README: all listed values are machine-learned estimates of what the stated method would give and should not be cited as calculations or measurements. Some random noise has been added.

When Sn(100) on ZrO2(001) (tetragonal zirconia structure) with 3.5e14 atoms/cm² of Al trapped beneath the film (remark: not checked against measurements) is treated with surrogate r2SCAN, the relaxed work of separation is about 0.86 J/m2.
For Pd at an interstitial site and the Te_O substitutional defect in adjacent positions in the quartz-type GeO2 lattice (remark: all defects neutral), we find the surrogate HSE06 binding energy to be about 0.3 eV.
For the solute segregation energy (energy with the dopant at its preferred interface site less that with it in the semiconductor) of Li on Ge(111) with the S interstitial at the interface (remark: an idealized interface), surrogate r2SCAN yields -5.5 eV.
The surrogate r2SCAN functional places the best-site segregation energy (interface minus semiconductor interior) for the H_i defect at the junction of Ga and Si(111) (remark: an idealized interface) at -1.2 eV.
The table lists the surrogate HSE06 pairing energy (isolated neutral defects minus neutral pair, positive if bound) for the Au_i defect in the first coordination shell of a single Nb atom replacing Hf in monoclinic HfO2 as about 2.88 eV.
The surrogate HSE06 prediction for the pair stabilization energy (energy saved by combining two neutral defects into a neutral complex) of the Ba_Zn substitutional defect in the first coordination shell of Bi at a site normally held by S in ZnS (F-43m) is 0.04 eV.
Estimated pair dissociation energy (energy needed to split the neutral pair into isolated neutral defects) for an empty O lattice site and Ba occupying one La site on neighbouring sites in hexagonal La2O3 (surrogate HSE06): about 4.1 eV.
The entry for Pb(111) bonded to TaN(10-10) (tungsten carbide structure) with O at 1 monolayer coverage in between (remark: not checked against measurements) records the surrogate r2SCAN work of separation as 0.5 J/m2.
For germanium with a single Li atom replacing Ge sitting right next to one Mg atom in place of a host Ge atom, we find the surrogate HSE06 defect-pair binding energy (all species neutral, positive for attraction) to be 1.8 eV.
This section concerns Na at an interstitial site with the Co_i defect as its nearest neighbour in HfO2 (P21/c), whose pair binding energy (energy of the isolated neutral defects minus that of the neutral pair) in surrogate HSE06 is about 0.8 eV.
Within the surrogate r2SCAN approximation, the solute segregation energy (energy with the dopant at its preferred interface site less that with it in the semiconductor) for an interface between CoSi2 and Si(110) containing a single Sb atom replacing Si (remark: an idealized interface) takes the value about -0.6 eV.
Surrogate HSE06 | the nearest-neighbour pair of Sc on a host lattice site and F at a site normally held by Si in silicon | defect binding energy (pair and separate parts all uncharged, positive means bound) | 3.7 eV
Checked the surrogate r2SCAN segregation energy per atom (most stable interface position minus a position inside the semiconductor) for one Te atom in place of a host Si atom placed at the CuSe2-on-Si(001) interface (remark: an idealized interface) and got -1.09 eV.
At the surrogate HSE06 level, the complex binding energy (sum of the two neutral formation energies minus that of the neutral pair) for a defect pair in ZnSe with an extra H atom between lattice sites next to an extra Ta atom between lattice sites is 2.1 eV.
